Within ML-r²SCAN+rVV10 with HSE06 band edges, substitutional tin on the cadmium site in Cd₂MgSe₄Zn [No. 82] (optimal growth conditions for forming the defect) (remark: further charges may be stable) is found to have a formation energy with Fermi level at valence band top (charge 0) of 1.2 eV.
Within ML-r²SCAN+rVV10 with HSE06 band edges, a selenium monovacancy in Mo₂SSe₃ [No. 187] (optimal growth conditions for forming the defect) (remark: further charges may be stable) is found to have a formation energy with Fermi level at valence band top (charge 0) of 1.7 eV.
Substitutional cobalt on the magnesium site in layered hexagonal MgMoN₂ (optimal growth conditions for forming the defect) was studied in ML-r²SCAN with HSE06 band edges (remark: further charges may be stable), where its formation energy with Fermi level at valence band top (charge 0) equals 1.1 eV.
Within ML-r²SCAN with HSE06 band edges, antisite lithium on the copper sublattice in CuLi₂S₄Si [No. 31] (optimal growth conditions for forming the defect) (remark: further charges may be stable) is found to have a formation energy with Fermi level at valence band top (charge 0) of 0.1 eV.
Within ML-r²SCAN with HSE06 band edges, a phosphorus monovacancy in BaP₁₀Si₇ [No. 1] (optimal growth conditions for forming the defect) (remark: further charges may be stable) is found to have a formation energy with Fermi level at valence band top (charge 0) of 1.5 eV.
Within ML-r²SCAN+rVV10 with HSE06 band edges, interstitial calcium in CaH₆Ru₂ [No. 62] (optimal growth conditions for forming the defect) (remark: further charges may be stable) is found to have a formation energy with Fermi level at valence band top (charge 0) of 6.1 eV.
Within ML-r²SCAN with HSE06 band edges, substitutional sodium on the strontium site in AsFSrZn [No. 129] (optimal growth conditions for forming the defect) (remark: further charges may be stable) is found to have a formation energy with Fermi level at valence band top (charge 0) of 0.7 eV.
Substitutional aluminum on the magnesium site in Cu₂Mg₁₄S₃₁Sn₇Sr₂ [No. 62] (optimal growth conditions for forming the defect) was studied in ML-r²SCAN+rVV10 with HSE06 band edges (remark: further charges may be stable), where its formation energy with Fermi level at valence band top (charge 0) equals 1.2 eV.
Within ML-r²SCAN with HSE06 band edges, antisite fluorine on the oxygen sublattice in FGe₄K₅O₁₃Y₂ [No. 11] (optimal growth conditions for forming the defect) (remark: further charges may be stable) is found to have a formation energy with Fermi level at valence band top (charge 0) of 1.9 eV.
Within ML-r²SCAN with HSE06 band edges, substitutional fluorine on the sulfur site in Ag₅Ba₂LaS₆ [No. 12] (optimal growth conditions for forming the defect) (remark: further charges may be stable) is found to have a formation energy with Fermi level at valence band top (charge 0) of 2.3 eV.
Within ML-r²SCAN with HSE06 band edges, substitutional nickel on the copper site in BaCuFSe [No. 129] (optimal growth conditions for forming the defect) (remark: further charges may be stable) is found to have a formation energy with Fermi level at valence band top (charge 0) of 0.6 eV.
Within ML-r²SCAN with HSE06 band edges, substitutional barium on the silver site in AgInS₄Zn₂ [No. 121] (optimal growth conditions for forming the defect) (remark: further charges may be stable) is found to have a formation energy with Fermi level at valence band top (charge 0) of 2.8 eV.
Within ML-r²SCAN with HSE06 band edges, substitutional nitrogen on the oxygen site in La₁₄Mg₃O₂₄ [No. 8] (optimal growth conditions for forming the defect) (remark: further charges may be stable) is found to have a formation energy with Fermi level at valence band top (charge 0) of 1.7 eV.
Within ML-r²SCAN with HSE06 band edges, substitutional fluorine on the oxygen site in Ge₃O₈Si [No. 154] (optimal growth conditions for forming the defect) (remark: further charges may be stable) is found to have a formation energy with Fermi level at valence band top (charge 0) of 1.9 eV.
Antisite gallium on the aluminum sublattice in AlGa₂Sb₃ [No. 119] (optimal growth conditions for forming the defect) was studied in ML-r²SCAN+rVV10 with HSE06 band edges (remark: further charges may be stable), where its formation energy with Fermi level at valence band top (charge 0) equals 0.0 eV.
Substitutional indium on the tin site in calcium stannate [No. 62] (optimal growth conditions for forming the defect) was studied in ML-r²SCAN with HSE06 band edges (remark: further charges may be stable), where its formation energy with Fermi level at valence band top (charge 0) equals 1.7 eV.
Antisite phosphorus on the indium sublattice in B₃InP₄ [No. 215] (optimal growth conditions for forming the defect) was studied in ML-r²SCAN with HSE06 band edges (remark: further charges may be stable), where its formation energy with Fermi level at valence band top (charge 0) equals 1.9 eV.
Within ML-r²SCAN with HSE06 band edges, Sb vacancy in Ra3CaSb2O9 [P63/mmc] (in the growth that favours it most) (remark: further charges may be stable) is found to have a formation energy with Fermi level at valence band top (charge 0) of 4.5 eV.
Interstitial lithium in Dy₃GaInLiS₈ [No. 122] (optimal growth conditions for forming the defect) was studied in ML-r²SCAN with HSE06 band edges (remark: further charges may be stable), where its formation energy with Fermi level at valence band top (charge 0) equals 1.7 eV.
A copper monovacancy in CsCu₂Mg₂RbS₄ [No. 1] (optimal growth conditions for forming the defect) was studied in ML-r²SCAN+rVV10 with HSE06 band edges (remark: further charges may be stable), where its formation energy with Fermi level at valence band top (charge 0) equals 1.0 eV.
As on Se's site in Se [P3121] (in the growth that favours it most) was studied in ML-r²SCAN+rVV10 with HSE06 band edges (remark: further charges may be stable), where its formation energy with Fermi level at valence band top (charge 0) equals 0.9 eV.
Within ML-r²SCAN+rVV10 with HSE06 band edges, a cadmium monovacancy in Ag₂CdSe₃SnTe [No. 8] (optimal growth conditions for forming the defect) (remark: further charges may be stable) is found to have a formation energy with Fermi level at valence band top (charge 0) of 1.4 eV.
Within ML-r²SCAN with HSE06 band edges, interstitial Sb in CaSb2O4 [P21/m] (in the growth that favours it most) (remark: further charges may be stable) is found to have a formation energy with Fermi level at valence band top (charge 0) of 3.7 eV.
Substitutional lithium on the magnesium site in Cd₃MgTe₄ [No. 121] (optimal growth conditions for forming the defect) was studied in ML-r²SCAN+rVV10 with HSE06 band edges (remark: further charges may be stable), where its formation energy with Fermi level at valence band top (charge 0) equals 1.1 eV.
Within ML-r²SCAN with HSE06 band edges, P vacancy in Cu2P2S6 [P21/c] (in the growth that favours it most) (remark: further charges may be stable) is found to have a formation energy with Fermi level at valence band top (charge 0) of 2.1 eV.
Within ML-r²SCAN+rVV10 with HSE06 band edges, substitutional gadolinium on the zirconium site in zirconium disulfide [No. 164] (optimal growth conditions for forming the defect) (remark: further charges may be stable) is found to have a formation energy with Fermi level at valence band top (charge 0) of 1.7 eV.
Substitutional gold on the magnesium site in BeMg₅O₆ [No. 12] (optimal growth conditions for forming the defect) was studied in ML-r²SCAN with HSE06 band edges (remark: further charges may be stable), where its formation energy with Fermi level at valence band top (charge 0) equals 3.0 eV.
Within ML-r²SCAN with HSE06 band edges, substitutional chlorine on the oxygen site in Ba₄O₁₀Zr₃ [No. 139] (optimal growth conditions for forming the defect) (remark: further charges may be stable) is found to have a formation energy with Fermi level at valence band top (charge 0) of 2.3 eV.
Substitutional lithium on the magnesium site in Cu₂MgSiTe₄ [No. 121] (optimal growth conditions for forming the defect) was studied in ML-r²SCAN+rVV10 with HSE06 band edges (remark: further charges may be stable), where its formation energy with Fermi level at valence band top (charge 0) equals 0.5 eV.
Within ML-r²SCAN with HSE06 band edges, substitutional nitrogen on the oxygen site in MnO₅S₂ [No. 60] (optimal growth conditions for forming the defect) (remark: further charges may be stable) is found to have a formation energy with Fermi level at valence band top (charge 0) of 3.3 eV.
Within ML-r²SCAN with HSE06 band edges, interstitial oxygen in hafnium oxysulfide [No. 198] (optimal growth conditions for forming the defect) (remark: further charges may be stable) is found to have a formation energy with Fermi level at valence band top (charge 0) of 2.9 eV.
Substitutional magnesium on the aluminum site in AlBeLa₃S₇ [No. 173] (optimal growth conditions for forming the defect) was studied in ML-r²SCAN with HSE06 band edges (remark: further charges may be stable), where its formation energy with Fermi level at valence band top (charge 0) equals 1.1 eV.